# Output of a DFT surrogate for possibly hypothetical materials (not simulated directly)

According to ML-r²SCAN+rVV10, CH4MoN2O4 (P2/c, No. 13) has a pressure derivative of the band gap of -79 meV/GPa.

According to ML-DFT (r2SCAN), Y3O4Cl (Cmcm, No. 63) has a pressure derivative of the band gap of 26 meV/GPa.

According to ML-r²SCAN+rVV10, AlBa3Se4Cl (Pnma, No. 62) has a pressure derivative of the band gap of -17 meV/GPa.

At the ML-DFT (r2SCAN) level, Li6FeTe4 (Fm-3) shows a pressure derivative of the band gap of -21 meV/GPa.

At the ML-r²SCAN+rVV10 level, ordered As2Se1.5S1.5 (P31m, No. 157) shows a pressure derivative of the band gap of -13 meV/GPa.

According to ML-DFT (r2SCAN), sodium orthoantimonate (P2/c, No. 13) has a pressure derivative of the band gap of 61 meV/GPa.

According to ML-r²SCAN+U, MoAlSc4O8 (Cmmm, No. 65) has a pressure derivative of the band gap of -4 meV/GPa.

At the ML-r²SCAN+U level, TbCoNd2O6 (P21/c, No. 14) (remark: 4f levels left out) shows a pressure derivative of the band gap of 11 meV/GPa.

According to ML-DFT (r2SCAN), CaGeB2O6 (C2/c, No. 15) has a pressure derivative of the band gap of 60 meV/GPa.

At the ML-r²SCAN+rVV10 level, SrInAlTe4 (P4/nbm) shows a pressure derivative of the band gap of -33 meV/GPa.

According to ML-r²SCAN+U, Lu2MnO4 (I41/a, No. 88) has a pressure derivative of the band gap of -1 meV/GPa.

According to ML-DFT (r2SCAN), Zn2Na3SbO6 (C2/m, No. 12) has a pressure derivative of the band gap of 45 meV/GPa.

According to ML-DFT (r2SCAN), barium zinc oxysulfide (P3m1, No. 156) has a pressure derivative of the band gap of 49 meV/GPa.

According to ML-r²SCAN+rVV10, HgAgS (C2, No. 5) has a pressure derivative of the band gap of -132 meV/GPa.

According to ML-r²SCAN+U, NiSiAs2O8 (P-3m1, No. 164) has a pressure derivative of the band gap of 24 meV/GPa.

According to ML-r²SCAN+rVV10, yttrium(III) telluride (C2/c, No. 15) has a pressure derivative of the band gap of -120 meV/GPa.

According to ML-DFT (r2SCAN), CuKS5 (Ibam, No. 72) has a pressure derivative of the band gap of -38 meV/GPa.

At the ML-r²SCAN+U level, SnMnLaCaO6 (Cm, No. 8) shows a pressure derivative of the band gap of -25 meV/GPa.

At the ML-DFT (r2SCAN) level, Sr2CaWO6 (C2/m) shows a pressure derivative of the band gap of 15 meV/GPa.

According to ML-DFT (r2SCAN), Zn3NbSbO8 (C2/m, No. 12) has a pressure derivative of the band gap of 20 meV/GPa.

At the ML-r²SCAN+rVV10 level, Tl3SbS3 (R3m, No. 160) shows a pressure derivative of the band gap of -135 meV/GPa.

At the ML-r²SCAN+rVV10 level, AlAgSSe (Pm, No. 6) shows a pressure derivative of the band gap of 55 meV/GPa.

At the ML-r²SCAN+rVV10 level, AlNaK2P2 (Ibam, No. 72) shows a pressure derivative of the band gap of 100 meV/GPa.